Surrogate-model predictions

{"compound": "R-3m CaCN2(01-12) on P2/c GdTaO4(001)", "method": "estimated r2SCAN+rVV10", "work of separation W_sep [J/m^2]": 1.15}
{"compound": "orthorhombic NiGe (001) grown on trigonal CaSb2O6 (10-11)", "method": "estimated r2SCAN+rVV10", "remark": "this method failed a lab check: work of separation", "work of separation W_sep [J/m^2]": 1.4}
{"compound": "hexagonal Ni3N (0001) grown on tetragonal Pa (101)", "method": "estimated r2SCAN+rVV10", "work of separation W_sep [J/m^2]": 6.45}
{"compound": "tetragonal TiH2 (112) grown on hexagonal Be (0001)", "method": "estimated r2SCAN+rVV10", "work of separation W_sep [J/m^2]": 2.38}
{"compound": "cubic Fe (110) grown on cubic ZrIr3 (100)", "method": "estimated r2SCAN+rVV10", "work of separation W_sep [J/m^2]": 5.02}
{"compound": "orthorhombic Ba2ZnAs2 (110) grown on TiO2 (110) (P4_2/mnm)", "method": "estimated r2SCAN+rVV10", "work of separation W_sep [J/m^2]": 0.74}
{"compound": "Fm-3m Rh(111) on Pnnm Pd2B(010)", "method": "estimated r2SCAN+rVV10", "work of separation W_sep [J/m^2]": 3.7}
{"compound": "cubic RuAl (110) grown on cubic PtP2 (110)", "method": "estimated r2SCAN+rVV10", "remark": "this method failed a lab check: work of separation", "work of separation W_sep [J/m^2]": 3.56}
{"compound": "cubic Fe4N (110) grown on orthorhombic Pd3Te2 (010)", "method": "estimated r2SCAN+rVV10", "work of separation W_sep [J/m^2]": 3.25}
{"compound": "hexagonal YbSi2 (10-11) grown on tetragonal NbAs (101)", "method": "estimated r2SCAN+rVV10", "work of separation W_sep [J/m^2]": 2.22}
{"compound": "cubic TiN (100) grown on rhombohedral CaCN2 (11-20)", "method": "estimated r2SCAN+rVV10", "remark": "this method failed a lab check: work of separation", "work of separation W_sep [J/m^2]": 1.07}
{"compound": "Pm-3m NdCd(110) on Pm-3m MgAu(110)", "method": "estimated r2SCAN+rVV10", "work of separation W_sep [J/m^2]": 1.81}
{"compound": "cubic Ag (111) grown on cubic PaAs (100)", "method": "estimated r2SCAN+rVV10", "work of separation W_sep [J/m^2]": 1.68}
{"compound": "tetragonal InGaAs2 (100) [zincblende (110)] grown on trigonal Mg3Sb2 (0001)", "method": "estimated r2SCAN+rVV10", "work of separation W_sep [J/m^2]": 0.9}
{"compound": "tetragonal W2B (101) grown on tetragonal CrO2 (101)", "method": "estimated r2SCAN+rVV10", "work of separation W_sep [J/m^2]": 3.45}
{"compound": "MgF2 (101) with an Os (0001) overlayer", "method": "estimated r2SCAN+rVV10", "remark": "this method failed a lab check: a work of adhesion's change between two substrates", "work of separation W_sep [J/m^2]": 0.71}